Properties predicted by machine learning for possibly hypothetical materials:

## trigonal Li4O12Zr5 in P-3m1, (10-11)-oriented surface
ML-r²SCAN results
E_surf: 0.94 J/m2

## orthorhombic rubidium tellurate in Pnma, (010)-oriented surface
ML-r²SCAN results
E_surf: 0.29 J/m2

## monoclinic C6H20N3O8P in P21, (001)-oriented surface
ML-r2SCAN+rVV10 results
E_surf: 0.25 J/m2

## triclinic Al15GeO48Y16 in P-1, (211)-oriented surface
ML-r²SCAN results
E_surf: 1.59 J/m2

## RhAuSn3 in R3m, (11-20) surface
ML-r²SCAN results
E_surf: 0.78 J/m2

## hexagonal AlBe3Nb2 in P63/mmc, (0001)-oriented surface
ML-r²SCAN results
E_surf: 2.52 J/m2

## monoclinic La6N2O in C2/m, (20-1)-oriented surface
ML-r²SCAN results
E_surf: 0.65 J/m2

## rock-salt protactinium monocarbide, (111)-oriented surface
ML-GGA-PBEsol results
E_surf: 2.21 J/m2